# Predictions of a model fitted to DFT for real and hypothetical materials (not first-principles results)

crystal & symmetry & case & theory & remark & result \\
\hline
Hg2BeTe3 & Cmc21 & La on Hg's site & ML-r2SCAN with HSE06 band edges & further charges may be stable & transition level above valence band (+1/0) 1.2 eV \\
thallium bismuth telluride (01-12) [R-3m] grown on barium iodide (001) [Pnma] & - & - & ML-r2SCAN+rVV10 with HSE06 band edges & - & valence offset (film less substrate) 1.2 eV \\
HfGaAl2 & P4/mmm & (101) surface & ML-r2SCAN meta-GGA & - & work function 4.2 eV \\
Nb (niobium) & Im-3m, No. 229 & dilute Ag impurity & ML-r2SCAN meta-GGA & - & heat of solution from its element 0.7 eV \\
RhSbP & P21/c & S on P's site, in the growth that favours it most & ML-r2SCAN with HSE06 band edges & further charges may be stable & formation energy with Fermi level in mid gap 0.6 eV \\
Zn0.3125Cd0.6875Se/AlAs0.25Sb0.75 interface, strained to Zn0.375Cd0.625Se (001) & - & - & ML-HSE06 with spin–orbit coupling & this method failed a lab check & hole barrier from the first layer into the second -1.2 eV \\
CuLa3SiSe7 & P6_3, No. 173 & Mg_{Cu} & ML-r2SCAN+rVV10 with HSE06 band edges & further charges may be stable & transition level above valence band (+1/0) 2.3 eV \\
Ga7Np14Hf3O43 & Cm, No. 8 & - & ML-r2SCAN meta-GGA & - & estimated band gap 0.7 eV \\